{"compound": "F6GaK2Na", "space_group": "R-3m", "method": "ML-r²SCAN", "remark": "without LO-TO splitting", "highest-frequency Γ mode without LO–TO splitting [1/cm]": 562}
{"compound": "Ti2Al", "space_group": "P63/mmc", "system": "(11-24) surface", "method": "ML-r2SCAN+rVV10", "E_surf [J m-2]": 2.36}
{"compound": "AsInMn4NSn", "space_group": "P4/nmm", "method": "ML-r²SCAN", "ΔH_f [eV/atom]": -0.27}
{"compound": "non-crystalline (TeO2)0.63(HfO2)0.21(ZrO2)0.16", "method": "ML-r2SCAN+rVV10", "remark": "a learned potential made the glass", "elastic modulus [GPa]": 61}